{"compound": "Li6V3P8W2O35", "space_group": "P-1, #2", "method": "ML-r²SCAN", "energy offset between the first and second valence bands [eV]": 0.098}